1. Br1 Eu1 O6 Ti1 (P312): ML-DFT-r2SCAN effective mass (holes) 3.7 m₀
2. In(101)/PbI2 monolayer: ML-r²SCAN+rVV10 rigid work of separation 0.26 J/m2
3. WIr contact on AlGaAs2(001): ML-DFT-r2SCAN interfacial energy γ 1.30 J/m2
4. amorphous Al–Nb–O (25 at.% Al, 10.7 at.% Nb and 64.3 at.% O): ML-r²SCAN+rVV10 (remark: a learned potential made the glass) material density 3.84 g cm⁻³
5. amorphous GeSbTe (atomic ratio Ge:Sb:Te = 8:17:75): ML-r²SCAN+D3 (remark: a learned potential made the glass) estimated bandgap energy with band tails omitted 0.88 eV
6. indium titanate (In2TiO5) (Pnma), antisite titanium on the indium sublattice, under the most favorable growth conditions for the defect: ML-r²SCAN with HSE06 band edges (remark: further charges may be stable) defect formation energy E^f for a mid-gap Fermi level -0.77 eV
7. UO2(SO4) (P-1): ML-r²SCAN+rVV10 effective mass (holes) 6.2 m₀
8. Ir(111)/ZrSi(210) interface: ML-r²SCAN+rVV10 (remark: this method failed a lab check) separation work 4.50 J/m2
9. ZrSiP (C2/m), Si and Zr on each other's sites, charge: 0: ML-DFT-r2SCAN total energy change on exchanging the positions of two nearby atoms 3.67 eV
10. lunar caustic (AgNO3) (R3c), fluorine incorporated on the oxygen sublattice: ML-r²SCAN with HSE06 band edges (remark: further charges may be stable) (0/1−) thermodynamic transition level above the valence band edge 1.67 eV
11. Cu5 Pt1(110) slab (Cmmm): ML-DFT-r2SCAN E_vac − EF 4.59 eV
12. amorphous Ta–Na–O (24.7 at.% Ta, 9.1 at.% Na and 66.2 at.% O): ML-r²SCAN with HSE06's shift (remark: a learned potential made the glass; this method failed a lab check) estimated optical gap E_opt from Tauc extrapolation 4.69 eV